Learned estimates of DFT results for possibly hypothetical materials.

compound, symmetry, system, theory, remark, result
monoclinic CaSrGeS4, "P21/m, No. 11", -, ML-r2SCAN+rVV10, -, hole mass 0.86 m_e
tetragonal Rh4Sc5Si10, "P4/mbm, No. 127", -, ML-GGA-PBEsol, -, resistivity at 300 K 82 μΩ cm
YNiHfGe amorphous alloy (atomic ratio Y:Ni:Hf:Ge = 38:36:21:5), -, -, ML-r²SCAN, a learned potential made the glass, density 7.73 g/cm³
a-GeSbSe (atomic ratio Ge:Sb:Se = 42:22:36), -, -, ML-r2SCAN with HSE06's shift, a learned potential made the glass; this method failed a lab check, predicted Tauc gap 0.49 eV
amorphous In23Sn20Te57, -, -, ML-r2SCAN+rVV10, a learned potential made the glass, Young's modulus 26.1 GPa
RbTl, P63/mmc, -, ML-r²SCAN, -, formation energy -0.17 eV per atom
monoclinic InCuF5, "C2/c, No. 15", "neutral Vac(F), F-rich conditions", ML-r²SCAN, -, formation energy 3.82 eV
"a-Si–Sc–Ti–La–O–N (14.5 at.% Si, 11.4 at.% Sc, 8 at.% Ti, 4.2 at.% La, 48.9 at.% O and 13 at.% N)", -, -, an ML model of a learned potential, -, density 3.79 g/cm³
cubic scandia, "Ia-3, No. 206", Mg(Sc), ML-r2SCAN with HSE06 band edges, further charges may be stable, transition level above valence band (0/-1) 0.96 eV
weberite-type TaY3O7, "C2221, No. 20", W(Ta), ML-r2SCAN with HSE06 band edges, further charges may be stable, transition level above valence band (0/-1) 3.98 eV
junction between GaAs and In0.5625Ga0.4375P grown on GaP(110), -, -, ML-HSE06 + SOC, this method failed a lab check, hole barrier from the first layer into the second 0.44 eV
tetragonal La8Ge5Se, "I-4, No. 82", (0 0 1) facet, ML-RPBE, -, surface energy 0.70 J/m²
rhombohedral CrScN2, "R-3m, No. 166", -, ML-r²SCAN, -, hole mass 1.20 m_e
Sn impurity in Ti at T = 800 K, -, -, ML-r²SCAN, -, free energy of segregation to grain boundaries -0.23 eV
monoclinic InZnAgTe3, "Cm, No. 8", Pm(Ag), ML-HSE, further charges may be stable; 4f levels left out, transition level above valence band (+1/0) 0.94 eV
Ta28Nb2GeAu, Pmma, (101) surface, ML-r²SCAN, -, surface energy 2.63 J/m²
orthorhombic magnesium orthosilicate, "Imma, No. 74", N(O), ML-HSE, further charges may be stable, transition level above valence band (0/-1) 2.91 eV
NbSe2/1L-PtSe2, -, -, ML-r2SCAN+rVV10, -, unrelaxed work of separation 0.31 J/m²
orthorhombic VNbO5, "Pnma, No. 62", -, ML-r2SCAN+U, -, bulk modulus 107 GPa
amorphous SiO2/HfO2 interface modified by an oxide layer of 75 at.% Ag and 25 at.% Mg on a cation basis, -, -, ML-r²SCAN, a learned potential made the glass; this method failed a lab check; the HfO2 is largely crystalline, threshold shift -0.859 V
junction between AgNbO3 and SrZrO3 grown on SrSnO3(001), -, -, an ML model of a dielectric-dependent hybrid + SOC, this method failed a lab check, hole barrier from the first layer into the second 1.27 eV
rhombohedral V2InLi3O8, "R3, No. 146", -, ML-r²SCAN, -, bulk modulus 64 GPa
tetragonal InGaCu2S4, "I-4, No. 82", (1 1 0) facet, ML-r²SCAN, -, surface energy 0.58 J/m²
monolayer ZrS3 on TaN(110), -, -, ML-r2SCAN+rVV10, -, unrelaxed work of separation 4.91 J/m²
monoclinic BiLiTe2O8, "P21/m, No. 11", -, ML-DD-RSH-CAM with spin-orbit coupling, -, predicted band gap 4.10 eV
triclinic BeMgO4H4, "P-1, No. 2", (0 1 -2) facet, ML-r2SCAN+U+rVV10, -, ionization potential 6.14 eV
Ru3Ni2VIn3, P-62m, -, ML-r²SCAN, -, plasma frequency 2.78 eV
tetragonal InCu2BSe4, "I-4, No. 82", Mg(In), ML-r2SCAN with HSE06 band edges, further charges may be stable, transition level above valence band (0/-1) 0.04 eV
TaC(100)/1L-MoSi2N4, -, -, ML-r2SCAN+rVV10, -, unrelaxed work of separation 0.48 J/m²
ErCu3Ge2, C2/m, (100) surface, ML-RPBE, -, adsorption energy of H by RPBE -0.32 eV
amorphous SiO2/HfO2 interface modified by an oxide layer of 50 at.% Ho and 50 at.% Mg on a cation basis, -, -, ML-r²SCAN, a learned potential made the glass; this method failed a lab check; the HfO2 is largely crystalline, threshold shift -0.343 V
Y16SnSi11, P-4, -, ML-r²SCAN, -, bulk modulus 71 GPa